Q: What does ML-DFT (PBEsol) give for the (010) surface of In3BiSb2 [Cmcm]?
A: The surface energy γ is 0.34 J/m².

Q: What does ML-DFT (r2SCAN) give for a-HfO2 with a crystalline V3ScN4 overlayer (remark: a learned potential made the glass; this method failed a lab check)?
A: The effective work function of the metal on the dielectric is 3.89 eV.